{"compound": "Cs4PdAs2Se8", "space_group": "P2_1/c, monoclinic", "method": "ML-r2SCAN+rVV10", "hole mass [m_e]": 4.9}